Estimates, from a fitted model

ML-estimated electronic dielectric constant:
TaP3O2F16: 1.9
Sr2CuO2F2: 4.0
GeCo4Se8: 16
In0.31Al0.69N: 4.7
MgNiF4: 2.0
KN2.25Ta0.75: 4.9
BaGe2Se5: 6.1
I4/mmm Ba2NiF6: 2.3